Estimates for ideal, clean interfaces

Pt3Ge(101) (I4/mcm)/NaCl(110) (Fm-3m) stack by ML-r2SCAN+rVV10 (remark: this method failed a lab check: work of separation) -> ideal work of separation 0.6 J/m2
SrPd5(10-10) (P6/mmm)/Ti3O(0001) (P-31c) stack by ML-r2SCAN+rVV10 -> ideal work of separation 5.1 J/m2
SrTe(100) (Fm-3m)/BAsO4(100) (I-4) stack by ML-r2SCAN+rVV10 -> ideal work of separation 0.4 J/m2
BiS2(10-1) (C2/m)/MgBr2(0001) (P-3m1) stack by ML-r2SCAN+rVV10 -> ideal work of separation 0.2 J/m2
Nb3B2(100) (P4/mbm)/Ag2MoO4(110) (Fd-3m) stack by ML-r2SCAN+rVV10 (remark: this method failed a lab check: work of separation) -> ideal work of separation 3 J/m2
BaF2(111) (Fm-3m)/Nd2O3(0001) (P-3m1) stack by ML-r2SCAN+rVV10 -> ideal work of separation 0.7 J/m2
HoS(100) (Fm-3m)/ScPt3(110) (Pm-3m) stack by ML-r2SCAN+rVV10 -> ideal work of separation 2.9 J/m2
ZnO(10-10) (P63mc)/BeF2(10-10) (P3121) stack by ML-r2SCAN+rVV10 -> ideal work of separation 1.7 J/m2